Surrogate-model predictions for materials that may not exist

When NaInGe2O6 (space group C2/c) (at 300 K) is calculated with ML-r²SCAN, the lattice thermal conductivity is 3.04 W/m·K.
When Li2Mg3Al2GeP6 (space group P21) (at 300 K) is calculated with ML-r²SCAN, the lattice thermal conductivity is 5.6 W/m·K.
When HIn₂S₄ (space group Imma) (at 300 kelvin) is calculated with ML-r²SCAN, the lattice thermal conductivity is 1.92 W/m·K.
When Ca3Al2N4 (space group Pnna) (at 300 K) is calculated with ML-r²SCAN, the lattice thermal conductivity is 4.2 W/m·K.
When PoP₂S₆ (space group C2) (at 300 kelvin) is calculated with ML-r2SCAN+rVV10, the lattice thermal conductivity is 1.53 W/m·K.
We ran ML-r2SCAN+U on Bi2NiHfO6 (space group R3) (at 300 K) and found that its lattice thermal conductivity is 2.60 W/m·K.
We ran ML-r2SCAN+rVV10 on Cs₃Rb₃InSbS₇ (space group P-1) (at 300 kelvin) and found that its lattice thermal conductivity is 0.38 W/m·K.
We ran ML-r2SCAN+U on C₁₈H₁₈O (space group P2₁) (at 300 kelvin) and found that its lattice thermal conductivity is 1.63 W/m·K.
We ran ML-r2SCAN+rVV10 on Cs3CuBr5 (space group Ibam) (at 300 K) and found that its lattice thermal conductivity is 0.37 W/m·K.
We ran ML-r2SCAN+rVV10 on BaGeP₂ (space group I-42d) (at 300 kelvin) and found that its lattice thermal conductivity is 1.49 W/m·K.
When K₂NpSnSe₄ (space group P2/m) (at 300 kelvin) is calculated with ML-r2SCAN+rVV10, the lattice thermal conductivity is 1.30 W/m·K.
We ran ML-r²SCAN on BaCdO₂ (space group C2/m) (at 300 kelvin) and found that its lattice thermal conductivity is 3.44 W/m·K.
When YO₂ (space group P-62m) (at 300 kelvin) is calculated with ML-r²SCAN, the lattice thermal conductivity is 10.8 W/m·K.
When Y₆PtO₁₂ (space group R-3) (at 300 kelvin) is calculated with ML-r²SCAN, the lattice thermal conductivity is 4.1 W/m·K.
We ran ML-r2SCAN+U on BaV(AsO4)2 (space group C2/m) (at 300 K) and found that its lattice thermal conductivity is 1.90 W/m·K.
When ZnInGaSe₄ (space group I-4) (at 300 kelvin) is calculated with ML-r2SCAN+rVV10, the lattice thermal conductivity is 6.4 W/m·K.
When ZnB₂Se₄ (space group I-42m) (at 300 kelvin) is calculated with ML-r2SCAN+rVV10, the lattice thermal conductivity is 13.5 W/m·K.
We ran ML-r²SCAN on HfMg₄TiF₁₆ (space group I4₁/acd) (at 300 kelvin) and found that its lattice thermal conductivity is 2.87 W/m·K.
When K₂Mg₃Zn₁₄As₆P₆ (space group Pnc2) (at 300 kelvin) is calculated with ML-r²SCAN, the lattice thermal conductivity is 1.21 W/m·K.
When Na10YSn12 (space group I-43m) (at 300 K) is calculated with ML-r²SCAN, the lattice thermal conductivity is 0.57 W/m·K.
When CaCrO(PO₄) (space group C2/c) (at 300 kelvin) is calculated with ML-r2SCAN+U, the lattice thermal conductivity is 3.9 W/m·K.
We ran ML-r2SCAN+rVV10 on Tl₂PtS₂ (space group Immm) (at 300 kelvin) and found that its lattice thermal conductivity is 1.20 W/m·K.
We ran ML-r2SCAN+U on Ba₂FeZr₂O₇ (space group P-42₁m) (at 300 kelvin) and found that its lattice thermal conductivity is 2.53 W/m·K.
When Ti₂CdHgBi₂O₁₂ (space group P-31m) (at 300 kelvin) is calculated with ML-r²SCAN, the lattice thermal conductivity is 2.77 W/m·K.